{"formula": "Mg3ZnW8O20", "sg": "P2_1, no. 4", "xc": "ML-r2SCAN meta-GGA", "electronic permittivity by r2SCAN": 5.73}
{"formula": "TlMoO4F", "sg": "P2_1/c, no. 14", "xc": "ML-r2SCAN meta-GGA", "remark": "without LO-TO splitting", "highest zone-center phonon [cm-1]": 970}
{"formula": "strontium molybdate (001) with a titanium nitride (001) overlayer", "xc": "ML-r²SCAN+rVV10 with HSE06 band edges", "electron barrier [eV]": 0.44}
{"formula": "TaPd12Zn3", "sg": "P4/mmm, no. 123", "xc": "ML-r2SCAN meta-GGA", "plasma frequency [eV]": 3.73}